Properties predicted by machine learning for real and hypothetical materials (not first-principles results)

ML-r²SCAN+rVV10 run on Ag2SiF6 (silver fluorosilicate) in C2/m, no. 12 finished: effective mass of holes = 9 m0
ML-r2SCAN run on zinc silicate-II finished: effective mass of holes = 4 m0
ML-r²SCAN+rVV10 run on CuNb2Xe2F16 in P2_1/c, no. 14 finished: effective mass of holes = 39 m0
ML-r²SCAN+rVV10 run on Nb2Se3Br3Cl2 in Ibca finished: effective mass of holes = 4 m0
ML-r²SCAN+U run on NiZr2O5 in C2/m, no. 12 finished: effective mass of holes = 4 m0
ML-r²SCAN+U run on EuYO3 in Pnma, no. 62 finished: effective mass of holes = 4 m0
ML-r²SCAN+rVV10, averaged at 300 K run on NdPaAlBiS2O4 in I4_1/a, no. 88 finished: average hole effective mass = 3.0 m0
ML-r²SCAN+U run on Rb3Al3Mo6Ru4W2O36 in Pnma, no. 62 finished: effective mass of holes = 14 m0
ML-r2SCAN run on In2CrSeO8 in Cmmm, no. 65 finished: effective mass of holes = 4 m0
ML-r²SCAN+rVV10 run on K3Mg2SbO6 in C2/m, no. 12 finished: effective mass of holes = 4 m0
ML-r²SCAN+U run on N3VO4 in Cc, no. 9 finished: effective mass of holes = 5 m0
ML-r²SCAN+rVV10 run on RbLiHfPb2O6 in R-3m, no. 166 finished: effective mass of holes = 2.4 m0
ML-r²SCAN+U run on SbV3O8 in P1, no. 1 finished: effective mass of holes = 5 m0
ML-r2SCAN run on FeGaSe2 in I-42d, no. 122 finished: effective mass of holes = 2.4 m0
ML-r2SCAN run on BaCaNp2U2O13 in P21/m finished: effective mass of holes = 8 m0
ML-HSE06 with spin-orbit coupling where it matters, averaged at 300 K, over all directions run on LiGa6Si in C2, carriers: holes finished: average hole effective mass (HSE06) = 0.25 m0
ML-r²SCAN+rVV10 run on ordered Cs2Zn0.5Cd0.5Te2 in Cc, no. 9 finished: effective mass of holes = 2.3 m0
ML-r2SCAN run on LaTiTaO6 in Pna2_1, no. 33 finished: effective mass of holes = 4 m0
ML-r2SCAN run on IrTa3O9 in P6_3, no. 173 finished: effective mass of holes = 5 m0
ML-r²SCAN+rVV10 run on TlOsCl6 in R-3, no. 148 finished: effective mass of holes = 3.1 m0
ML-r²SCAN+U run on CoTcO3 in P6_3/mmc, no. 194 finished: effective mass of holes = 3.2 m0
ML-r2SCAN run on KAlGa2P2O9 in P-43m, no. 215 finished: effective mass of holes = 7 m0
ML-r2SCAN run on Ba3LaH5S2Br4 in P4/nmm finished: effective mass of holes = 2.6 m0
ML-r²SCAN+U run on NiGeO3 in C2/c, no. 15 finished: effective mass of holes = 5 m0
ML-r²SCAN+rVV10 run on Tl4CdSb2Cl12 in R-3m, no. 166 finished: effective mass of holes = 1.5 m0
ML-HSE06 with spin-orbit coupling where it matters, averaged at 300 K, over all directions run on RbLiZn3O4 in Cm, no. 8, carriers: holes finished: average hole effective mass (HSE06) = 2.4 m0
ML-r2SCAN run on RbGa2VO6 in P-3m1 finished: effective mass of holes = 3.1 m0
ML-r²SCAN+U run on Ba2TiWO6 in P-1, no. 2 finished: effective mass of holes = 2.7 m0
ML-r²SCAN+rVV10, averaged at 300 K run on Ta2Fe2SnTe in P-4m2 finished: average hole effective mass = 1.0 m0
ML-r2SCAN run on SrAuO2 in P-1, no. 2 finished: effective mass of holes = 1.7 m0
ML-r²SCAN+rVV10 run on RbLiTlI3 in P21/m finished: effective mass of holes = 2.7 m0
ML-HSE06 with spin-orbit coupling where it matters, averaged at 300 K, over all directions run on BiGaTe in Pnma, no. 62 finished: average hole effective mass (HSE06) = 0.4 m0